# Machine-learning estimates for materials that may not exist (not first-principles results)

tetragonal CaTi2Ir2(001) (I4/mmm); ML-r2SCAN; surface energy: 1.5 J/m²
hexagonal ThAl3(11-20) (P63/mmc); ML-PBEsol; surface energy: 1.4 J/m²